Estimated by a model fitted to DFT

At the ML-predicted r2SCAN+rVV10 level, Pm-3m Cu3Au (100) on top of P63/mmc NiSb (10-11) shows an interface separation energy of 2.83 J/m2. According to ML-predicted r2SCAN+rVV10, F-43m BAs (100) on top of Fmmm Cs2P3 (001) has an interface separation energy of 0.54 J/m2. At the ML-predicted r2SCAN+rVV10 level, Pnma Ca2Si (001) on top of R-3c MgCO3 (10-14) shows an interface separation energy of 0.79 J/m2. According to ML-predicted r2SCAN+rVV10, Fm-3m Pd (110) on top of I-42d CuPN2 (100) (remark: this method failed a lab check: work of separation) has an interface separation energy of 3.2 J/m2. According to ML-predicted r2SCAN+rVV10, P63/mmc Tl (10-10) on top of P6/mmm HfB2 (10-11) has an interface separation energy of 1.59 J/m2. According to ML-predicted r2SCAN+rVV10, P-421c Pd4Se (100) on top of Pm-3m ZrRh3 (110) has an interface separation energy of 4.17 J/m2. At the ML-predicted r2SCAN+rVV10 level, Fm-3m NdS (100) on top of I-42d CuInSe2 (110) (remark: this method failed a lab check: work of separation) shows an interface separation energy of 1.02 J/m2. According to ML-predicted r2SCAN+rVV10, Cmcm ScGe (010) on top of P42/nmc Nb4O5 (100) has an interface separation energy of 2.41 J/m2. At the ML-predicted r2SCAN+rVV10 level, I4/mmm Gd2BiO2 (103) on top of P63/mmc Mg (10-10) shows an interface separation energy of 1.14 J/m2. According to ML-predicted r2SCAN+rVV10, Cmcm HfGe2 (010) on top of Pa-3 PdAs2 (100) has an interface separation energy of 2.27 J/m2. According to ML-predicted r2SCAN+rVV10, Fm-3m NdSe(100) on P-62m SrAs(10-10) (remark: this method failed a lab check: work of separation) has an interface separation energy of 0.99 J/m2. According to ML-predicted r2SCAN+rVV10, Pm-3m YPt3 (100) on top of I4/mcm Ni2B (101) has an interface separation energy of 4.05 J/m2. At the ML-predicted r2SCAN+rVV10 level, P42/mnm Ti2N (111) on top of Fm-3m LiF (100) (remark: this method failed a lab check: work of separation) shows an interface separation energy of 0.77 J/m2. At the ML-predicted r2SCAN+rVV10 level, P63/mmc Ti2AlC(0001) on Pm-3m VTc(110) shows an interface separation energy of 5.23 J/m2. At the ML-predicted r2SCAN+rVV10 level, Fm-3m Co2MnSi (110) on top of R3c BiAlO3 (11-20) (remark: this method failed a lab check: work of separation) shows an interface separation energy of 1.83 J/m2. At the ML-predicted r2SCAN+rVV10 level, P63mc Ru7B3 (0001) on top of R-3 SbI3 (0001) (remark: this method failed a lab check: work of separation) shows an interface separation energy of 1.49 J/m2. At the ML-predicted r2SCAN+rVV10 level, Fm-3m Pd(111) on Pnma SnS(100) (remark: this method failed a lab check: work of separation) shows an interface separation energy of 1.78 J/m2. According to ML-predicted r2SCAN+rVV10, I4/mmm La2BiO2 (101) on top of P6/mmm YSi2 (10-10) has an interface separation energy of 1.12 J/m2. At the ML-predicted r2SCAN+rVV10 level, P6/mmm ThNi2 (0001) on top of I4/mcm Hf2Si (211) shows an interface separation energy of 4.65 J/m2. According to ML-predicted r2SCAN+rVV10, the RuO2 (100)–CuZn (110) interface (remark: this method has passed no lab check, and failed one on pairs that react) has a work of interfacial separation per unit area of 1.93 J/m2. At the ML-predicted r2SCAN+rVV10 level, Pm-3m Ni3Si (111) on top of Fm-3m Ag (111) shows an interface separation energy of 2.73 J/m2. According to ML-predicted r2SCAN+rVV10, Fm-3m PbS (111) on top of R-3m KNdS2 (10-11) has an interface separation energy of 0.53 J/m2. At the ML-predicted r2SCAN+rVV10 level, Pnma Pt3Ge2 (100) on top of P63/mmc NiAs (10-10) shows an interface separation energy of 2.17 J/m2. According to ML-predicted r2SCAN+rVV10, P4/mmm FePt (001) on top of P63/mmc PtSn (10-10) has an interface separation energy of 2.76 J/m2. At the ML-predicted r2SCAN+rVV10 level, the β-silicon nitride-structured Si3N4 (0001)–Zr (0001) interface (remark: this method failed its lab check) shows a work of interfacial separation per unit area of 3.61 J/m2. According to ML-predicted r2SCAN+rVV10, P63/mmc Zr (0001) on top of Pnma PtSi (101) has an interface separation energy of 4.13 J/m2. At the ML-predicted r2SCAN+rVV10 level, Im-3m Li (110) on top of Pna21 BiInO3 (100) (remark: this method failed a lab check: work of separation) shows an interface separation energy of 2.41 J/m2. According to ML-predicted r2SCAN+rVV10, the NbC (110)–Cd (0001) interface (remark: this method has passed no lab check, and failed one on pairs that react) has a work of interfacial separation per unit area of 2.12 J/m2. At the ML-predicted r2SCAN+rVV10 level, Im-3m Nb(100) on P21/c TaON(100) (remark: this method failed a lab check: work of separation) shows an interface separation energy of 2.78 J/m2. According to ML-predicted r2SCAN+rVV10, the Ta-ended tungsten carbide-structured TaN (0001)–Ga (010) interface (remark: this method has passed no lab check, and failed one on pairs that react) has a work of interfacial separation per unit area of 4.02 J/m2. At the ML-predicted r2SCAN+rVV10 level, Fd-3m MgCu2(100) on Fm-3m NaI(110) (remark: this method failed a lab check: work of separation) shows an interface separation energy of 0.53 J/m2. According to ML-predicted r2SCAN+rVV10, Pm-3m TbZn (111) on top of Fm-3m Au (111) has an interface separation energy of 3.14 J/m2.